Compound	Symmetry	System	Method	Remark	Result
LiUSnS$_{4}$	Imma, no. 74	-	ML-r2SCAN+rVV10	-	E$_{form}$ -1.23 eV per atom
AgFeO$_{2}$	R$\bar{3}$m, no. 166	Ag–Fe antisite pair, charge: 0	ML-DFT (r2SCAN)	-	formation energy of a pair of neighbouring anti-site defects 3.50 eV
Cd$_{2}$SeS	P$\bar{4}$m2, no. 115	S-site vacancy (V$_{\mathrm{S}}$)	ML-DD-RSH-CAM	further charges may be stable	E(0/1−) - E$_{VBM}$ 2.53 eV
Al$_{2}$Te$_{2}$S	Pmmn, no. 59	(201)-oriented surface, from the bulk band edges	ML-hybrid DFT (HSE06)	-	ionization energy 6.37 eV
Sr$_{3}$SnO$_{5}$	Imma, no. 74	(101)-oriented surface, from the bulk band edges	ML-hybrid DFT (HSE06)	-	ionization energy 4.81 eV
PrNbO$_{4}$(110) [C2/c]/TaON(11$\bar{1}$) [P2$_{1}$/c] heterointerface	-	-	ML-r2SCAN+rVV10 with HSE06 band edges	4f levels left out	VBO (film relative to the substrate) -0.71 eV
La$_{8}$AuGaAl$_{6}$O$_{24}$	P$\bar{1}$, no. 2	substitutional Ni impurity at the La site (Ni$_{\mathrm{La}}$)	ML-r2SCAN with HSE06 band edges	further charges may be stable	E(1+/0) - E$_{VBM}$ 0.54 eV
In(101) coating on Pt-terminated PtCoO$_{2}$(0001) (delafossite type)	-	-	ML-r2SCAN+rVV10	this method failed a lab check	interfacial cleavage energy 4.05 J m⁻²
FeAcO$_{3}$	P6$_{3}$/mmc, no. 194	(20$\bar{2}$1)-oriented surface	ML-r2SCAN+U	-	E$_{surf}$ 1.24 J m⁻²
C$_{5}$H$_{8}$F$_{4}$N$_{2}$O	P4$_{2}$/mmc, no. 131	-	ML-r2SCAN+rVV10	-	B$_{0}$ 18.5 GPa
KCsS$_{2}$	Imm2, no. 44	-	ML-r2SCAN+rVV10	-	hole effective mass m$_{p}$* 2.25 m₀
amorphous Hf0.6Nb0.4O2.2 on InGaAs2	-	-	ML-r2SCAN with hybrid band edges	a learned potential made the glass; this method failed a lab check	conduction band offset (insulator relative to the semiconductor) 1.97 eV